Calculated results with some random noise added

{"formula": "bulk hexagonal BN", "case": "Ge in interstitial configuration [0], unpaired electrons: 2", "xc": "approximate HSE06", "migration barrier (within the (0 0 1) plane) [eV]": 0.13}
{"formula": "BAs", "sg": "F-43m", "case": "interstitially diffusing Co in charge state +1, zinc-blende, unpaired electrons: 2", "xc": "approximate r2SCAN", "energy barrier for diffusion (excluding formation) (in all three dimensions) [eV]": 2.21}
{"formula": "GeO2", "sg": "P3121", "case": "C hopping via vacancies, α-quartz, on O's site, paired with a vacancy of O, charge -2", "xc": "approximate r2SCAN", "diffusion barrier (along [0 0 1]) [eV]": 2.74}
{"formula": "ZnO", "sg": "P63mc", "case": "migration of interstitial F, wurtzite, charge -1", "xc": "approximate r2SCAN", "activation energy for migration (within the (0 0 1) plane) [eV]": 0.9}
{"formula": "rhombohedral LiTaO3", "case": "F_O–V_O pair in charge state +1", "xc": "approximate r2SCAN", "energy barrier for diffusion (excluding formation) (at least along [1 2 -1]) [eV]": 2.38}
{"formula": "GaN", "sg": "P63mc", "case": "interstitially diffusing Ru carrying total charge +2, wurtzite", "xc": "approximate r2SCAN", "remark": "At the highest saddle the closed shell isn't the lowest electronic state; If the spin changes on the way, to 2 unpaired electrons, the barrier in r2SCAN could be as low as 2.25 eV; If the spin changes on the way, to 2 unpaired electrons, the barrier in HSE06 could be as low as 2.46 eV", "activation energy for migration (within the (0 0 1) plane) [eV]": 2.71}
{"formula": "Ga2O3", "sg": "C2/m", "case": "vacancy-assisted In on Ga sites (with V_Ga) carrying total charge -3, β-phase", "xc": "approximate r2SCAN", "remark": "The r2SCAN search in the smaller supercell gave a path whose top lies 0.4 eV above this path's highest saddle in that same cell", "kinetic barrier to long-range diffusion (along [0 1 0]) [eV]": 2.09}
{"formula": "GaAs", "sg": "F-43m", "case": "migration of interstitial antimony, zinc-blende, charge +1", "xc": "approximate HSE06", "migration barrier (in all three dimensions) [eV]": 0.66}
{"formula": "fcc Ir", "case": "vacancy-mediated Mn_Ir (V_Ir partner)", "xc": "approximate r2SCAN", "energy barrier for diffusion (excluding formation) (in all three dimensions) [eV]": 2.78}
{"formula": "LaAlO3", "case": "interstitial S atom with charge +2, rhombohedral", "xc": "approximate HSE06", "migration barrier (along [1 2 -1]) [eV]": 2.12}
{"formula": "GaSb", "case": "Al(i) in the +1 charge state, zinc-blende", "xc": "approximate r2SCAN", "activation energy for migration (in all three dimensions) [eV]": 2.03}
{"formula": "SrTiO3", "sg": "I4/mcm", "case": "Pd interstitial, q = +2, tetragonal", "xc": "approximate r2SCAN", "migration barrier (in all three dimensions) [eV]": 3.31}